β-(Al0.125Ga0.875)2O3/β-Al0.75In0.5Ga0.75O3 heterojunction, strained to β-Ga2O3 (−201) by an ML model of a dielectric-dependent hybrid+SOC (remark: this method failed a lab check) => hole barrier from the first layer into the second -0.3 eV
β-(Al0.75In0.25)2O3/β-(Al0.125Lu0.875)2O3 heterojunction, strained to β-Al0.25Ga1.75O3 (001) by an ML model of a dielectric-dependent hybrid+SOC (remark: this method failed a lab check) => hole barrier from the first layer into the second -1.0 eV
NaTaO3/SrSn0.25Ti0.75O3 heterojunction, strained to SrTiO3 (001) by an ML model of a dielectric-dependent hybrid+SOC (remark: this method failed a lab check) => hole barrier from the first layer into the second -0.3 eV
PbHfO3/BaTiO3 on SrZr0.75Sn0.25O3(001) by an ML model of a dielectric-dependent hybrid+SOC (remark: this method failed a lab check) => hole barrier from the first layer into the second 0.4 eV
CaZrO3/LaAl0.5Sc0.5O3 heterojunction, strained to NaSbO3 (001) by an ML model of a dielectric-dependent hybrid+SOC (remark: this method failed a lab check) => hole barrier from the first layer into the second -0.4 eV
β-Al1.25In0.25Ga0.5O3/β-(Al0.75In0.25)2O3 heterojunction, strained to β-Ga2O3 (010) by an ML model of a dielectric-dependent hybrid+SOC (remark: this method failed a lab check) => hole barrier from the first layer into the second 0.1 eV
SrHfO3/LaScO3 on KTa0.25Nb0.75O3(001) by an ML model of a dielectric-dependent hybrid+SOC (remark: this method failed a lab check) => hole barrier from the first layer into the second -0.6 eV
La0.5Y0.5Ga0.5Lu0.5O3/LaAl0.5Sc0.5O3 heterojunction, strained to PrScO3 (001) by an ML model of a dielectric-dependent hybrid+SOC (remark: this method failed a lab check) => hole barrier from the first layer into the second 0.2 eV
β-(Al0.375Ga0.625)2O3/β-Al0.75In0.25GaO3 heterojunction, strained to β-Al0.75In0.25GaO3 (010) by an ML model of a dielectric-dependent hybrid+SOC (remark: this method failed a lab check) => hole barrier from the first layer into the second 0.0 eV
β-Al1.5In0.5O3/β-In0.25Ga1.75O3 on β-Al1.25In0.5Ga0.25O3(−201) by an ML model of a dielectric-dependent hybrid+SOC (remark: this method failed a lab check) => hole barrier from the first layer into the second -0.2 eV
BaSn0.5Ti0.5O3/LaScO3 heterojunction, strained to Ba0.5Pb0.5TiO3 (001) by an ML model of a dielectric-dependent hybrid+SOC (remark: this method failed a lab check) => hole barrier from the first layer into the second -0.3 eV
β-(In0.25Ga0.75)2O3/β-(Al0.25Ga0.75)2O3 heterojunction, strained to β-Al1.5In0.5O3 (001) by an ML model of a dielectric-dependent hybrid+SOC (remark: this method failed a lab check) => hole barrier from the first layer into the second 0.1 eV
CaTiO3/YScO3 on Ba0.5Pb0.5Zr0.5Ge0.5O3(001) by an ML model of a dielectric-dependent hybrid+SOC (remark: this method failed a lab check) => hole barrier from the first layer into the second 0.2 eV
Sr0.5Pb0.5Zr0.75Sn0.25O3/SrSnO3 heterojunction, strained to LaInO3 (001) by an ML model of a dielectric-dependent hybrid+SOC (remark: this method failed a lab check) => hole barrier from the first layer into the second 1.2 eV
Ba0.5Sr0.5Sn0.5Ti0.5O3/La0.5Y0.5Sc0.5In0.5O3 heterojunction, strained to SrTiO3 (001) by an ML model of a dielectric-dependent hybrid+SOC (remark: this method failed a lab check) => hole barrier from the first layer into the second -0.3 eV
KTaO3/LaScO3 heterojunction, strained to SrTiO3 (001) by an ML model of a dielectric-dependent hybrid+SOC (remark: this method failed a lab check) => hole barrier from the first layer into the second -0.3 eV
La0.5Y0.5Al0.5Sc0.5O3/NaTa0.25Sb0.75O3 on AgNbO3(001) by an ML model of a dielectric-dependent hybrid+SOC (remark: this method failed a lab check) => hole barrier from the first layer into the second 0.5 eV
β-Al1.25In0.25Ga0.5O3/β-(Al0.125Ga0.875)2O3 heterojunction, strained to β-Al0.75Ga1.25O3 (010) by an ML model of a dielectric-dependent hybrid+SOC (remark: this method failed a lab check) => hole barrier from the first layer into the second -0.2 eV
β-AlGaO3/β-AlIn0.25Ga0.75O3 on β-Al0.25Ga1.75O3(−201) by an ML model of a dielectric-dependent hybrid+SOC (remark: this method failed a lab check) => hole barrier from the first layer into the second -0.2 eV
La0.5Y0.5Sc0.75Lu0.25O3/PbZr0.75Ti0.25O3 heterojunction, strained to YLuO3 (001) by an ML model of a dielectric-dependent hybrid+SOC (remark: this method failed a lab check) => hole barrier from the first layer into the second -0.6 eV
SrZrO3/KNbO3 heterojunction, strained to LaIn0.25Y0.75O3 (001) by an ML model of a dielectric-dependent hybrid+SOC (remark: this method failed a lab check) => hole barrier from the first layer into the second -0.7 eV
β-Ga2O3/β-Al1.25In0.5Ga0.25O3 on β-Al0.25Ga1.75O3(−201) by an ML model of a dielectric-dependent hybrid+SOC (remark: this method failed a lab check) => hole barrier from the first layer into the second -0.1 eV
CaZrO3/KTaO3 on Ba0.5Pb0.5Hf0.5Ti0.5O3(001) by an ML model of a dielectric-dependent hybrid+SOC (remark: this method failed a lab check) => hole barrier from the first layer into the second -0.4 eV
BiScO3/SrHfO3 heterojunction, strained to Ba0.5Pb0.5Zr0.5Sn0.5O3 (001) by an ML model of a dielectric-dependent hybrid+SOC (remark: this method failed a lab check) => hole barrier from the first layer into the second 1.1 eV
BaHf0.5Ti0.5O3/Ba0.5Sr0.5Ti0.25Ge0.75O3 heterojunction, strained to BiScO3 (001) by an ML model of a dielectric-dependent hybrid+SOC (remark: this method failed a lab check) => hole barrier from the first layer into the second -0.4 eV
KTaO3/BaSn0.5Ti0.5O3 heterojunction, strained to Ba0.5Ca0.5SnO3 (001) by an ML model of a dielectric-dependent hybrid+SOC (remark: this method failed a lab check) => hole barrier from the first layer into the second 0.1 eV
PbGeO3/BiGaO3 heterojunction, strained to SrTi0.75Ge0.25O3 (001) by an ML model of a dielectric-dependent hybrid+SOC (remark: this method failed a lab check) => hole barrier from the first layer into the second -0.2 eV
BaTi0.5Ge0.5O3/SrTiO3 on Ba0.5Sr0.5TiO3(001) by an ML model of a dielectric-dependent hybrid+SOC (remark: this method failed a lab check) => hole barrier from the first layer into the second -0.2 eV
Sr0.5Ca0.5HfO3/LaAl0.25Sc0.75O3 heterojunction, strained to BaTiO3 (001) by an ML model of a dielectric-dependent hybrid+SOC (remark: this method failed a lab check) => hole barrier from the first layer into the second -0.6 eV
Y0.5Bi0.5LuO3/SrSnO3 heterojunction, strained to LaAl0.75Sc0.25O3 (001) by an ML model of a dielectric-dependent hybrid+SOC (remark: this method failed a lab check) => hole barrier from the first layer into the second 2.1 eV
β-Al1.25In0.25Ga0.5O3/β-(Al0.375Ga0.625)2O3 heterojunction, strained to β-Al0.75In0.5Ga0.75O3 (010) by an ML model of a dielectric-dependent hybrid+SOC (remark: this method failed a lab check) => hole barrier from the first layer into the second -0.2 eV
BiScO3/CaSnO3 on LSAT(001) by an ML model of a dielectric-dependent hybrid+SOC (remark: this method failed a lab check) => hole barrier from the first layer into the second 1.8 eV